Crystal	Space group	System	Functional	Remark	Result
Bi1 F4 Tl1	I41/amd, tetragonal	-	ML-HSE06	-	predicted band-gap energy 4.75 eV
As2 Rh2 Ti3	C2/m, monoclinic	-	ML-r2SCAN	-	predicted band-gap energy 0.00 eV
Li1 P2 Y1 Zn1	P21, monoclinic	-	ML-PBEsol	-	predicted band-gap energy 0.47 eV
Gd2 H4 Mg1 O6	C2/c, monoclinic	-	ML-r2SCAN	-	effective mass (holes) 2.82 m_0
Ag1 Al5 S8	F-43m, cubic	-	ML-r2SCAN	-	average LTC at 300 K excluding isotope scattering, from r2SCAN Boltzmann transport calculations 3.5 W/m-K
Be1 Cd1 S2	P3m1, trigonal	neutral beryllium vacancy, Be-rich growth conditions	ML-r2SCAN	-	defect formation energy 4.12 eV
Er1 Ga7 Mg6 Se23 Te3	P21, monoclinic	-	ML-rev-vdW-DF2	-	formation energy -0.74 eV/atom
interface of Al0.875Ga0.125Sb with Hg0.4375Cd0.0625Mg0.5S0.8125Se0.125Te0.0625, pseudomorphic on InP(001)	-	-	ML-HSE06+SOC	this method failed a lab check	electron barrier from the first layer into the second layer -0.89 eV
Sr2MnPtO6	I4/m	-	ML-r²SCAN+U	without LO-TO splitting	maximum zone-center phonon frequency (no LO-TO splitting) 702 cm^-1
ZnScO2	P3m1	-	ML-r2SCAN	-	G 48.4 GPa
Ac3LaZn2Ir2O12	R-3	-	ML-r2SCAN	-	effective mass (holes) 3.6 m_0
Cu1 Mn1 O6 Sb1	P42nm, tetragonal	-	ML-r²SCAN+U	-	G 100 GPa